Neural-network predictions

[ML-r2SCAN+rVV10] amorphous calcium-germanium-antimony-selenium (18 at.% Ca, 16 at.% Ge, 12 at.% Sb and 54 at.% Se) (remark: a learned potential made the glass): mass per unit volume = 4.44 g/cm3
[ML-r2SCAN+rVV10] a-Nb-Mg-Ta-O (cation ratio Nb:Mg:Ta = 54:27:19) (remark: a learned potential made the glass): mass per unit volume = 5.06 g/cm3
[ML-r2SCAN+rVV10] a-Hf-Y-O (cation ratio Hf:Y = 65:35) (remark: a learned potential made the glass): mass per unit volume = 8.05 g/cm3
[ML-r2SCAN+rVV10] a-Hf18.2Sn16.8O55.3N9.8 (remark: a learned potential made the glass): mass per unit volume = 8.19 g/cm3
[ML-r2SCAN+rVV10] amorphous In60Ta31Mo9 oxide (remark: a learned potential made the glass): mass per unit volume = 7.23 g/cm3
[ML-r2SCAN] amorphous W52Ta35Ni13 (remark: a learned potential made the glass): mass per unit volume = 16.52 g/cm3
[ML-r2SCAN+rVV10] amorphous zirconium-sulfur (21 at.% Zr and 79 at.% S) (remark: a learned potential made the glass): mass per unit volume = 3.18 g/cm3
[ML-r2SCAN+rVV10] a-Al46.6O20.3N33.1 (remark: a learned potential made the glass): mass per unit volume = 3.08 g/cm3
[ML-r2SCAN] cobalt-zirconium-silicon-boron metallic glass (47 at.% Co, 17 at.% Zr, 23 at.% Si and 13 at.% B) (remark: a learned potential made the glass): mass per unit volume = 6.99 g/cm3
[ML-r2SCAN+rVV10] a-Hf-Al-Zr-O (cation ratio Hf:Al:Zr = 57:22:21) (remark: a learned potential made the glass): mass per unit volume = 7.56 g/cm3
[ML-r2SCAN] amorphous Zr66Al17B17 (remark: a learned potential made the glass): mass per unit volume = 5.76 g/cm3
[ML-r2SCAN+rVV10] a-(Si0.66Ge0.24Ti0.1)O2 (remark: a learned potential made the glass): mass per unit volume = 2.64 g/cm3
[ML-r2SCAN+rVV10] amorphous Si85Sr15 oxynitride with 74% N (remark: a learned potential made the glass): mass per unit volume = 3.19 g/cm3
[ML-r2SCAN+rVV10] amorphous germanium-arsenic-tellurium-selenium (12 at.% Ge, 5 at.% As, 27 at.% Te and 56 at.% Se) (remark: a learned potential made the glass): mass per unit volume = 4.71 g/cm3
[ML-r2SCAN+rVV10] amorphous gallium-tellurium-selenium (19 at.% Ga, 53 at.% Te and 28 at.% Se) (remark: a learned potential made the glass): mass per unit volume = 5.26 g/cm3
[ML-r2SCAN] amorphous Co62Zn38 (remark: a learned potential made the glass): mass per unit volume = 8.51 g/cm3
[ML-r2SCAN+rVV10] amorphous lanthanum-arsenic-antimony-tellurium (16 at.% La, 18 at.% As, 27 at.% Sb and 39 at.% Te) (remark: a learned potential made the glass): mass per unit volume = 5.81 g/cm3
[ML-r2SCAN+rVV10] a-B-Hf-W-O (cation ratio B:Hf:W = 52:27:21) (remark: a learned potential made the glass): mass per unit volume = 4.98 g/cm3
[ML-r2SCAN+rVV10] amorphous Co72Hf28 oxide (remark: a learned potential made the glass): mass per unit volume = 7.16 g/cm3
[ML-r2SCAN+rVV10] amorphous germanium-tellurium-selenium-sulfur (48 at.% Ge, 14 at.% Te, 18 at.% Se and 20 at.% S) (remark: a learned potential made the glass): mass per unit volume = 4.56 g/cm3
[ML-r2SCAN+rVV10] a-Sn-Hf-Ge-Ga-O (cation ratio Sn:Hf:Ge:Ga = 53:20:17:10) (remark: a learned potential made the glass): mass per unit volume = 6.67 g/cm3
[ML-r2SCAN+rVV10] amorphous antimony-phosphorus-tellurium-sulfur (7 at.% Sb, 43 at.% P, 16 at.% Te and 34 at.% S) (remark: a learned potential made the glass): mass per unit volume = 3.43 g/cm3
[ML-r2SCAN+rVV10] amorphous W43Sb35Te22 (remark: a learned potential made the glass): mass per unit volume = 9.88 g/cm3
[ML-r2SCAN+rVV10] amorphous Si49La21Ti20Sc10 oxide (remark: a learned potential made the glass): mass per unit volume = 3.75 g/cm3